ML-r2SCAN+rVV10 with HSE06 band edges gives the interface between Mo(110) and MgWO4(−111) (wolframite structure) an n-SBH of 0.79 eV.
ML-r2SCAN+rVV10 with HSE06 band edges predicts that Pt(111) on Li3PO4(010) (lithiophosphate structure) has an n-SBH of 5.10 eV.
ML-r2SCAN+rVV10 with HSE06 band edges predicts that the interface between Fe(110) and BaWO4(101) (scheelite structure) has an n-SBH of 1.80 eV.
ML-r2SCAN+rVV10 with HSE06 band edges predicts that the interface between Pd(001) and MgTiO3(10−14) (ilmenite structure) has an n-SBH of 1.69 eV.
ML-r2SCAN+rVV10 with HSE06 band edges predicts that the interface between La(111) and La2SiO5(100) (X1 oxyorthosilicate structure) has an n-SBH of 1.46 eV.
ML-r2SCAN+rVV10 with HSE06 band edges predicts that the interface between W(110) and ZrO2(001) (tetragonal zirconia structure) has an n-SBH of 1.37 eV.
ML-r2SCAN+rVV10 with HSE06 band edges gives the interface between Ni(111) and BaF2(110) (fluorite structure) an n-SBH of 3.72 eV.
ML-r2SCAN+rVV10 with HSE06 band edges predicts that V(110) on SiC(11−20) (4H structure) has an n-SBH of 1.27 eV.